Estimated by a model fitted to DFT

CuS (0001)/MgGeP$_2$ (110) was studied in ML-estimated r2SCAN+rVV10 (remark: this method failed a lab check: work of separation), where its interface separation energy equals 0.9 J m⁻².
Al (111)/CaAgAs (0001) was studied in ML-estimated r2SCAN+rVV10 (remark: this method failed a lab check: work of separation), where its interface separation energy equals 0.7 J m⁻².
Within ML-estimated r2SCAN+rVV10, HfW$_2$ (110)/IrO$_2$ (100) is found to have an interface separation energy of 5.9 J m⁻².
Within ML-estimated r2SCAN+rVV10, Ni (001) on WO$_3$ (010) (remark: this method failed a lab check: a work of adhesion's change between two substrates) is found to have a work of interfacial separation per unit area of 1.1 J m⁻².
Within ML-estimated r2SCAN+rVV10, ScPt$_3$ (100)/CaZn$_2$As$_2$ (10-11) (remark: this method failed a lab check: work of separation) is found to have an interface separation energy of 1.9 J m⁻².
SrGa$_4$ (112)/HoHg (110) was studied in ML-estimated r2SCAN+rVV10, where its interface separation energy equals 1.8 J m⁻².
BaNbO$_3$ (110)/TbTe (100) was studied in ML-estimated r2SCAN+rVV10, where its interface separation energy equals 1 J m⁻².
Fm-3m Co2MnSi(111) on Cmcm ScGe(010) was studied in ML-estimated r2SCAN+rVV10, where its interface separation energy equals 3.2 J m⁻².
P3121 BaZnO2(10-12) on F-43m GaAs(110) was studied in ML-estimated r2SCAN+rVV10, where its interface separation energy equals 1.6 J m⁻².
ZrN (100)/TmNiSb (110) was studied in ML-estimated r2SCAN+rVV10 (remark: this method failed a lab check: work of separation), where its interface separation energy equals 1.8 J m⁻².
Im-3m W(110) on P63/mmc Ti3Al(10-10) was studied in ML-estimated r2SCAN+rVV10, where its interface separation energy equals 4.8 J m⁻².
CuAu (101) on RuO$_2$ (101) was studied in ML-estimated r2SCAN+rVV10 (remark: this method has passed no lab check, and failed one on pairs that react), where its work of interfacial separation per unit area equals 1.5 J m⁻².
Within ML-estimated r2SCAN+rVV10, CuZn (110) on Ti-terminated Ti$_2$SC (0001) (remark: this method has passed no lab check, and failed one on pairs that react) is found to have a work of interfacial separation per unit area of 3.8 J m⁻².
Within ML-estimated r2SCAN+rVV10, TaMoN (001)/LaCuO$_2$ (01-12) (remark: this method failed a lab check: work of separation) is found to have an interface separation energy of 1.3 J m⁻².
Cu$_{15}$Si$_4$ (110)/LuPd (110) was studied in ML-estimated r2SCAN+rVV10, where its interface separation energy equals 3.2 J m⁻².
TbZn (100)/Rb$_2$SnCl$_6$ (100) was studied in ML-estimated r2SCAN+rVV10 (remark: this method failed a lab check: work of separation), where its interface separation energy equals 1.6 J m⁻².
TaAs (001)/BP (110) was studied in ML-estimated r2SCAN+rVV10 (remark: this method failed a lab check: work of separation), where its interface separation energy equals 3.5 J m⁻².
Nb (100)/SrGeTeO$_6$ (11-20) was studied in ML-estimated r2SCAN+rVV10 (remark: this method failed a lab check: work of separation), where its interface separation energy equals 3.9 J m⁻².
CoAl(110) on ZnTiO3(10−14) (ilmenite structure) was studied in ML-estimated r2SCAN+rVV10 (remark: this method failed a lab check: a work of adhesion's change between two substrates), where its work of interfacial separation per unit area equals 1.8 J m⁻².
P21/c LaTaO4(001) on P3121 GeO2(10-10) was studied in ML-estimated r2SCAN+rVV10, where its interface separation energy equals 2 J m⁻².
ZnSb (010)/SrCN$_2$ (11-20) was studied in ML-estimated r2SCAN+rVV10, where its interface separation energy equals 0.5 J m⁻².
Mo$_3$Te$_4$ (11-20)/TaTe$_2$ (20-1) was studied in ML-estimated r2SCAN+rVV10, where its interface separation energy equals 0.4 J m⁻².
YbPd (111)/rhombohedral MoS$_2$ (0001) was studied in ML-estimated r2SCAN+rVV10 (remark: this method failed a lab check: work of separation), where its interface separation energy equals 1.3 J m⁻².
Within ML-estimated r2SCAN+rVV10, CuInS$_2$ (101)/RuSb$_2$ (010) is found to have an interface separation energy of 0.8 J m⁻².